Rough figures, taken from calculations and perturbed at random.

Note that the approximate HSE06 binding energy Eb for neutral pair from neutral constituents (positive if bound) for Ga on Zn's site next to interstitial O in InGaZnO4 (P2/m, an ordered alloy) is about 0.85 eV.
The approximate HSE06 data give the binding energy Eb for neutral pair from neutral constituents (positive if bound) for As on Ge's site next to B on Ge's site in diamond-cubic Ge (Fd-3m) as 0.32 eV.
For the binding energy Eb for neutral pair from neutral constituents (positive if bound) for a nearest-neighbor Ga_Ti–Mg_Ti pair in rutile titanium(IV) oxide (P4_2/mnm) (remark: sensitive to the host's soft mode; Ga_Ti–Mg_Ti(0) may not be converged), the approximate HSE06 value is about 0.34 eV.
Evaluating the binding energy Eb for neutral pair from neutral constituents (positive if bound) for a nearest-neighbor Ga_Zn–Sn_In pair in indium gallium zinc oxide (P2/m, alloy in an ordered configuration) with approximate HSE06 gives -0.29 eV.
